Estimates from a network trained on simulations for known or invented materials (not first-principles results).

## Cs2SBrClF4 (C2/c, No. 15)
ML-r2SCAN results
bulk modulus B_0: 11 GPa

## ordered Ga0.2In0.8P (Imm2, No. 44), Ga-on-In antisite (Ga_{In}), at the chemical potential limit most favorable to the defect
ML-r²SCAN with HSE06 band edges results
remark: further charges may be stable
formation energy with the Fermi level at midgap: 0.0 eV

## TiC2H3PO3·H2O (Pmn2_1, No. 31)
ML-HSE06 results
high-frequency dielectric constant ε_∞: 3.0

## AcRuO3 (Pm-3m)
ML-r2SCAN results
bulk modulus B_0: 204 GPa

## intermetallic Nb2MoRu (P4_2/mmc, No. 131), (102) facet
ML-r2SCAN results
electron work function: 4.1 eV

## C11H11NO5 (P-1, No. 2), (1-30) facet
ML-r2SCAN results
valence band maximum below the vacuum level: 5.8 eV

## K2Sr3PoTe2Br8 (Fm-3m)
ML-r²SCAN+rVV10 results
remark: without LO-TO splitting
highest phonon wavenumber at q = 0 (without LO–TO splitting): 173 1/cm

## glassy Ga-Te-Ge (19 at.% Te and 14 at.% Ge, balance Ga)
ML-HSE06 results
remark: a learned potential made the glass
predicted energy gap excluding band tails: 1.7 eV